Approximate values: calculated results with some random noise added.

For the binding energy of the complex (neutral pair from neutral constituents, positive means attraction) of Al on Zr's site next to La on Zr's site in HfZrO4 (Pc, an ordered alloy) (remark: the host may rearrange around Al_Zr–La_Zr(0)), approximate DFT-HSE06 yields about 1.68 eV.
The binding energy of the complex (neutral pair from neutral constituents, positive means attraction) that approximate DFT-HSE06 assigns to As on N's site next to Ge on Ga's site in wurtzite GaN (P63mc) is -0.3 eV.
Turning to Be on B's site next to interstitial H in BN (F-43m), the approximate DFT-HSE06 binding energy of the complex (neutral pair from neutral constituents, positive means attraction) amounts to about 5.0 eV.
As for Se on a lattice site paired with Al on a lattice site in diamond cubic Si (Fd-3m), the binding energy of the complex (neutral pair from neutral constituents, positive means attraction) with approximate DFT-HSE06 comes out at about 1.93 eV.
Property: binding energy of the complex (neutral pair from neutral constituents, positive means attraction); system: substitutional Ti on the Mg site paired with substitutional Al on the Mg site in MgO (Fm-3m); approximate DFT-HSE06 value: 0.2 eV.
Density functional theory with approximate DFT-HSE06 puts the binding energy of the complex (neutral pair from neutral constituents, positive means attraction) for an interstitial H atom paired with substitutional Ca on the Ga site in monoclinic Ga2O3 at about 4.26 eV.
